Machine-learning estimates, not calculations

At the ML-r2SCAN+rVV10 level, Cu(100) deposited on Nb₃Pt(111) shows a work of separation W_sep of 3.5 J/m2. At the ML-r2SCAN+rVV10 level, Cu₆Sn₅(001) deposited on Rh(100) shows a work of separation W_sep of 3.7 J/m2. At the ML-r2SCAN+rVV10 level, Pm-3n Cr3Si(110) on Cmcm VB(010) shows a work of separation W_sep of 5.6 J/m2. At the ML-r2SCAN+rVV10 level, Hf₂S(10-10) deposited on Ta₂AlC(0001) shows a work of separation W_sep of 3.6 J/m2. At the ML-r2SCAN+rVV10 level, MnPt(110) deposited on TbZn(111) shows a work of separation W_sep of 3.4 J/m2. At the ML-r2SCAN+rVV10 level, Mg₂Si(110) deposited on Sr₂B₂O₅(001) shows a work of separation W_sep of 0.9 J/m2. At the ML-r2SCAN+rVV10 level, TaB(010) deposited on InNbO₄(010) (remark: this method failed a lab check: work of separation) shows a work of separation W_sep of 3.3 J/m2. According to ML-r2SCAN+rVV10, Ho(10-11) deposited on Nb₃Sn(111) has a work of separation W_sep of 3.1 J/m2. According to ML-r2SCAN+rVV10, HfSi₂(010) deposited on PtS(110) (remark: this method failed a lab check: work of separation) has a work of separation W_sep of 3.4 J/m2. According to ML-r2SCAN+rVV10, P4/mbm KAlF4(001) on Fm-3m K2SnCl6(100) has a work of separation W_sep of 0.2 J/m2. According to ML-r2SCAN+rVV10, body-centered cubic W(110) deposited on CsHgF₃(110) (remark: this method failed a lab check: work of separation) has a work of separation W_sep of 2.6 J/m2. At the ML-r2SCAN+rVV10 level, CuPd(110) on top of ZnF₂(110) (remark: this method failed a lab check: a work of adhesion's change between two substrates) shows a work of separation W_sep of 0.8 J/m2. At the ML-r2SCAN+rVV10 level, Nb₄O₅(101) deposited on TaNi₂(110) shows a work of separation W_sep of 2.7 J/m2. At the ML-r2SCAN+rVV10 level, Co₂MnSi(110) deposited on Ti₄O₅(101) shows a work of separation W_sep of 3.1 J/m2. According to ML-r2SCAN+rVV10, P63/mmc Tm(10-10) on P212121 BaSiO3(001) (remark: this method failed a lab check: work of separation) has a work of separation W_sep of 1.4 J/m2. According to ML-r2SCAN+rVV10, Mg(0001) on top of Nb₂O₅(110) (remark: this method failed a lab check: a work of adhesion's change between two substrates) has a work of separation W_sep of 1.5 J/m2. At the ML-r2SCAN+rVV10 level, Ta₂C(0001) deposited on AuSn₄(010) shows a work of separation W_sep of 3.2 J/m2. According to ML-r2SCAN+rVV10, P6/mmm BaAg5(10-10) on P6/mmm ZrB2(10-11) has a work of separation W_sep of 1.9 J/m2. According to ML-r2SCAN+rVV10, ZrB₂(10-11) deposited on LiPb(10-11) has a work of separation W_sep of 1.6 J/m2. At the ML-r2SCAN+rVV10 level, cubic C(111) deposited on MgI₂(01-11) shows a work of separation W_sep of 0.7 J/m2. According to ML-r2SCAN+rVV10, V(110) on top of ZrO2-terminated BaZrO₃(001) (remark: this method failed a lab check: a work of adhesion's change between two substrates) has a work of separation W_sep of 1.9 J/m2. At the ML-r2SCAN+rVV10 level, Im-3m Ta(111) on P6/mmm HfB2(10-11) shows a work of separation W_sep of 4.1 J/m2. According to ML-r2SCAN+rVV10, Nb₃Pt(111) deposited on TiC(100) has a work of separation W_sep of 3.3 J/m2. According to ML-r2SCAN+rVV10, MnPt(110) deposited on TiO₂(110) [P4₂/mnm] (remark: this method failed a lab check: work of separation) has a work of separation W_sep of 1.4 J/m2.